# ML estimates for materials that may not exist (not first-principles results)

According to ML-r²SCAN+rVV10, amorphous 85.2SiO2–9.3Al2O3–5.5ZrO2 (mol%) (remark: a learned potential made the glass) has a formation energy per atom of -3.01 eV/atom.
At the ML-r²SCAN+rVV10 level, a-Zr0.72Si0.11Al0.09Li0.08O0.824N0.674 (remark: a learned potential made the glass) shows a formation energy per atom of -2.56 eV/atom.
According to ML-r²SCAN+rVV10, a-Ag50Ge50 (remark: a learned potential made the glass) has a formation energy per atom of 0.23 eV/atom.
According to ML-r²SCAN+rVV10, amorphous In72Co15W13 oxide (remark: a learned potential made the glass) has a formation energy per atom of -1.87 eV/atom.